{"formula": "Fe8RbK3S12", "sg": "P4_12_12", "xc": "ML-DFT-r2SCAN", "remark": "without LO-TO splitting", "ω_max(Γ) [1/cm]": 404}
{"formula": "(1 1 1) InNi3 surface", "sg": "Pm-3m", "xc": "ML-RPBE", "H adsorption energy (RPBE) [eV]": -0.60}
{"formula": "Ba2Ag3Ga4Al", "sg": "P-4m2", "case": "(112) surface", "xc": "ML-DFT-PBEsol", "surface energy σ [J m-2]": 0.76}
{"formula": "Mg2Ga2PN5", "sg": "Pnn2", "xc": "ML-DFT-HSE06", "electronic dielectric constant": 4.41}
{"formula": "(2 0 1) PdGeTe surface", "sg": "P2_13", "xc": "ML-DFT-r2SCAN", "workfunction [eV]": 4.75}
{"formula": "CdMgPCl", "sg": "I2_12_12_1", "xc": "ML-r²SCAN+rVV10", "estimated band gap [eV]": 2.00}
{"formula": "Y3Ba4LiP6", "sg": "Im-3m", "case": "V_Ba^× defect, Ba-rich", "xc": "ML-DFT-r2SCAN", "formation enthalpy [eV]": 3.64}
{"formula": "Li4BaP2", "sg": "R-3m", "case": "(01-18) surface", "xc": "ML-r²SCAN+rVV10", "surface energy σ [J m-2]": 0.71}